Surrogate-model predictions

Compound & Method & Remark & Work of separation W_sep [J m-2] \\
\hline
P63/mmc Co(0001)/P-3m1 BaMg2Sb2(0001) & ML-predicted r2SCAN+rVV10 & this method failed a lab check: work of separation & 1.68 \\
R-3c GaF3(0001) on P-3m1 CaMg2Bi2(0001) & ML-predicted r2SCAN+rVV10 & - & 2.04 \\
R-3m Ba2PCl(0001)/R-3m KNdTe2(0001) & ML-predicted r2SCAN+rVV10 & - & 0.3 \\